Approximate values from a learned model for materials that may not exist (not simulated directly).

Calculations on In3NiSn3 (space group C2/m) with ML-r2SCAN yield a reflectance at 550 nm of 75.8 %.